Estimated by a model fitted to DFT

Calculations on a complex of manganese replacing a hafnium atom and an oxygen interstitial in baddeleyite-type HfO2 with ML-predicted HSE06 (remark: shallow levels aren't counted) yield a distance of the -1/-3 level below the conduction band of 2.99 eV.
With surrogate HSE06, we obtain for a B atom occupying a C site next to an extra, interstitial Be atom in 4H-SiC a pair binding energy at total charge -1 of 0.4 eV.
Calculations on the Cd-on-Zr substitution as a nearest neighbour of Y at a site normally held by Zr in monoclinic ZrO2 with surrogate HSE06 yield a complex binding energy, Cd_Zr(0) + Y_Zr(-1) → Cd_Zr–Y_Zr(-1) of 0.52 eV.
Calculations on a nearest-neighbor pair of a Na interstitial and the O vacancy in α-Al2O3 [R-3c] with surrogate HSE06 yield a binding energy for all-neutral constituents of 2.44 eV.
Calculations on an extra Co atom between lattice sites as a nearest neighbour of an extra Li atom between lattice sites in wurtzite GaN [P63mc] with ML-predicted HSE06 yield a binding energy associated with Co_i(+1) + Li_i(+1) + 2 e⁻ → Co_i–Li_i(0) of -0.18 eV.
With ML-HSE06, we obtain for a Cr_Si substitution paired with Ga in place of one Si atom in diamond cubic Si a complex binding energy, Cr_Si(+2) + Ga_Si(-1) → Cr_Si–Ga_Si(+1) of 1.26 eV.
With ML-predicted HSE06, we obtain for O interstitial carrying total charge 0 in diamond an energy barrier for diffusion (excluding formation) of 3.38 eV.
Calculations on a single Al interstitial and As at a site normally held by Al on neighbouring sites in w-AlN with estimated HSE06 yield a complex binding energy for total charge 0 of 3.64 eV.
With estimated HSE06, we obtain for one H atom in an interstitial position with F substituting for N as its nearest neighbour in bulk hexagonal BN (remark: shallow levels aren't counted) a ε(0/-1) above the valence band maximum of 4.95 eV.
Calculations on the nearest-neighbour configuration of a vacancy on the Zr sublattice and a vacancy left by a missing Hf atom in HfZrO4 [Pc] (an ordered alloy) with estimated HSE06 yield a pair binding energy for a Fermi level at the host's own trapped hole's level of 1.33 eV.